Ca9GeO13Th (P21, No. 4)
functional: ML-r²SCAN, quasi-harmonic to first order
mean linear thermal expansion coefficient at room temperature from r2SCAN: 11.2 ×10⁻⁶ K⁻¹

W (Im-3m), dilute Ti solute
functional: ML-DFT (r2SCAN)
impurity solution energy relative to its pure element: -0.75 eV

BBe2O6V (Pma2, No. 28)
functional: ML-DFT (r2SCAN)
estimated E_gap: 3.02 eV

single-layer WSSe (Se side down) in contact with PdBi2
functional: ML-r²SCAN+rVV10 with HSE06 band edges
remark: this method failed a lab check
n-type SBH: 0.66 eV

amorphous Si50Ti38Sc12 oxide
functional: ML-DFT (r2SCAN)
remark: a learned potential made the glass
formation energy per atom (ΔEf): -3.02 eV/atom

amorphous Hf48Ta44Ge8 oxide
functional: ML-DFT (r2SCAN)
remark: a learned potential made the glass
low-frequency dielectric constant: 17.3

CuZn(110)/tellurium dioxide (100) (paratellurite structure)
functional: ML-r²SCAN+rVV10 with HSE06 band edges
n-type SBH: 1.75 eV

(010)-oriented ClO4PSr2 surface (Pbcm, No. 57), from the bulk band edges
functional: ML-hybrid DFT (HSE06)
ionization potential: 7.34 eV

Ba2ZnWO6 (barium zinc tungstate) (Fm-3m, No. 225), (111) face
functional: ML-DFT (r2SCAN)
ΔE_ads(H2O) at the r²SCAN level: -0.84 eV

ZrO2 (Pbca), Ru on Zr's site
functional: ML-r²SCAN with HSE06 band edges
remark: further charges may be stable
acceptor ionization energy (0/-1): 2.67 eV

amorphous Ga0.69Si0.18As0.13 alloy
functional: ML-r²SCAN+D3
remark: a learned potential made the glass
formation energy per atom (ΔEf): -0.46 eV/atom

N8Na4NpU3 (R-3m, No. 166), neutral V_Np, Np-rich
functional: ML-DFT (r2SCAN)
formation enthalpy: 5.92 eV

Al3C3La (P63/mmc, No. 194)
functional: ML-DFT (r2SCAN)
estimated E_gap: 0.11 eV

amorphous yttrium sodium oxynitride (Na/(Y+Na) = 0.41, N/(N+O) = 0.41)
functional: ML-DFT (r2SCAN)
remark: a learned potential made the glass
low-frequency dielectric constant: 16.9

CuGa2Mg2 (P4/mbm, No. 127)
functional: ML-DFT (r2SCAN)
plasma frequency ωp: 6.37 eV

Ba2PbZrO6 (Fm-3m), (211) surface
functional: ML-r²SCAN+rVV10
surface energy σ: 1.43 J/m2

Al2S5Zn2 (P21, No. 4)
functional: ML-evGW0
estimated E_gap: 5.04 eV

(12-1)-oriented Mg3O6Rh2Sc7Si10 surface (C2/c, No. 15)
functional: ML-DFT (r2SCAN)
work function Φ: 3.75 eV

Fm-3m ErSb(100) on Fm-3m SrSe(100)
functional: ML-r²SCAN+rVV10 with HSE06 band edges
remark: this method failed a lab check; 4f levels left out
n-type SBH: 1.14 eV

single-layer bismuth telluride in contact with nickel monoaluminide (110)
functional: ML-r²SCAN+rVV10
unrelaxed work of adhesion: 1.00 J/m2

amorphous Zr0.9P0.1O2.05 on InSb
functional: ML-r²SCAN with hybrid band edges
remark: a learned potential made the glass; this method failed a lab check
Ec(Zr0.9P0.1O2.05) - Ec(InSb): 2.86 eV

As3Ga5S3 (Cm, No. 8), temperature: 300
functional: ML-r²SCAN+rVV10
average lattice thermal conductivity κL at room temperature without isotope scattering (Boltzmann transport equation, r2SCAN): 14.3 W m⁻¹ K⁻¹

V2Sb2PtS13 (P-4m2)
functional: ML-r²SCAN+rVV10
hole mass: 2.75 m₀

a-Al0.79B0.15Ti0.06O1.53
functional: ML-r²SCAN+rVV10
remark: a learned potential made the glass
formation energy per atom (E_form): -3.11 eV/atom